Estimates, from a fitted model

Each compound, then its ML-estimated elastic constant C44 [GPa]
InAu | 32.0
Fe0.18Ni0.82 | 125
MoZnO3 | 49.9
YMnSbO | 36.0
Ta0.3Ti0.7Co2 | 98
NbZn | 94
BrN | 3.60